Output of a DFT surrogate for known or invented materials.

Compound, Theory, Remark, Work per unit area to separate the interface into two free surfaces [J m-2]
Pm-3m TmMg(111)/Fm-3m aluminum(111) interface, ML-r2SCAN+rVV10, this method failed a lab check, 2.41